- Ge2PtS4 (P21/c, monoclinic), S_Pt defect: ML-HSE06 hybrid DFT (remark: further charges may be stable) transition level above valence band (0/-1) 1.35 eV
- MnIr(110)/In2S3(001) contact: ML-r2SCAN+rVV10 with HSE06 band edges (remark: this method failed a lab check) electron barrier -0.01 eV
- AgCd2GaS4 (I-42m, tetragonal), As_Cd defect, in the growth limit that most favours this defect: ML-r2SCAN with HSE06 band edges (remark: further charges may be stable) formation energy with Fermi level in mid gap 1.07 eV
- Cs2Pd2Tl (R-3m, rhombohedral), (0001) facet: ML-r2SCAN meta-GGA adsorption energy of H2O by r2SCAN -0.48 eV
- Cs2RbGaSb2 (Ibam, orthorhombic): ML-HSE06 with spin-orbit coupling where it matters, over all directions mean electron effective mass 0.57 electron masses
- NaSr3Be3(BO3)3F4 (R3m, rhombohedral): ML-r2SCAN meta-GGA mean electron effective mass 0.59 electron masses
- BaCd2P2 (P-3m1), Ba and Cd on each other's sites, charge: 0: ML-r2SCAN+rVV10 energy to exchange two nearby atoms 3.03 eV
- Te2H (P21, monoclinic): ML-HSE06 hybrid DFT electronic permittivity 11.3